formula & space group & theory & electron effective mass [m₀] \\
\hline
Sr3ZrSe5 & Pmma & ML-r²SCAN & 0.77 \\
Tl2Li2USe4 & C2/m & ML-r2SCAN+rVV10 & 4.7 \\
SrGa2P2 & P63/mmc & ML-r²SCAN & 0.31 \\
Cs2HgTeS & P3m1 & ML-r2SCAN+rVV10 & 0.29 \\
CuHgF4 & P21/c & ML-r2SCAN+U & 0.65 \\
SrY2PtO5 & P4/mbm & ML-r²SCAN & 1.10 \\
Bi6O5F8 & R-3c & ML-r²SCAN & 1.46 \\
MgAlF5 & P2_1/c & ML-r²SCAN & 0.56 \\
HgFe2O4 & Pnma & ML-r2SCAN+U & 0.83 \\
Ba9Y2UTl3P12S6 & Cc & ML-r2SCAN+rVV10 & 2.41 \\
Ho2Ge2O7 & Pnma & ML-r²SCAN & 0.43 \\
Li8AsCl5 & C2/m & ML-r2SCAN+rVV10 & 0.57 \\
C9H10KNGe2 & P2_1 & ML-r2SCAN+rVV10 & 3.5 \\
LiGaGe2P4 & I-4 & ML-r2SCAN, without spin-orbit coupling, over all directions & 0.44 \\
Cs2PdF7 & C2/c & ML-r²SCAN & 25.2 \\
C6H10SrNiO11 & Cc & ML-r2SCAN+U+rVV10 & 18.0 \\
Ba5Al2Te8 & Cmce & ML-r2SCAN+rVV10 & 0.70 \\
C6H10NO5P & P-1 & ML-r2SCAN+rVV10 & 6.8 \\
Ba4N2Se & Cmcm & ML-r²SCAN & 0.53 \\
Fr3Be2Cl7 & I4/mmm & ML-r2SCAN+rVV10 & 0.41 \\
CsNa4SnSb3 & Imm2 & ML-r2SCAN+rVV10 & 0.46 \\
Tl2In2AsXe3F19 & R-3m & ML-r2SCAN+rVV10 & 1.91 \\
K4Ca4Si3CO12F4 & P-1 & ML-r2SCAN+rVV10 & 0.58 \\
Cs4Cd3Ir4PtO24 & P312 & ML-r²SCAN & 10.1 \\